Estimates, from a fitted model

# ML-estimated static permittivity; ML-estimated band gap [eV]; ML-estimated bulk modulus B [GPa]
Zr2S4Br2O11 | 9.1 4.5 26
HoScS3 (#62) | 21.3 2.2 80
Li3CuO3 | 9.2 1.8 69
Al0.34Sc0.66N | 30.6 2.6 190
Sr4TiSn3Ge9O30 | 10.5 4.4 100
Se0.05S0.95 | 6.1 2.6 10
NdHoO3 | 22.7 5.3 150
Ba6La2Ti4O17 | 44.4 3.9 100
Rb2Bi10Na6O19 | 16.7 2.7 35
Cu3O15Sr2Ta4 | 52 2.4 140
NaCrBrO3 | 6.6 2.1 25
Ba2La0.0324Nd0.0036NbInO6.05 | 30.1 3.7 150
Zn4PrB3O10 | 9.8 3.6 120
ErTaS4 | 18.1 1.7 62
M'-type TaTmO4 | 16.4 5.1 160
Co5Si3Br12 | 6.1 2.6 18
KRu2Br7 | 6.4 1.4 14
Ag3InS3 (#160) | 13.8 1.6 47
Sr3Ti2TeO9 | 104 3.1 130
TlCrV2O7 | 13.0 1.7 56
LAMOX | 16.2 3.5 90
Sr4BaRe2O12 | 17.4 2.6 90
Cd2Si | 22.8 0.51 63
Cd2CoSi2O7 | 8.9 3.5 130
C3N | 4.23 2.8 40
Ba3DyTa3O12 | 28.7 4.3 120
K2Sr4MoW4O20 | 10.6 3.9 58
CaTi2PbO6 | 406 3.4 120
Zr3SnO8 | 22.2 5.0 190
SmAs2H2CO6 | 8.3 4.8 47
KTi0.27W1.73O6 | 25.8 3.3 80
PbTi0.2Sn0.8O3 | 131 3.5 110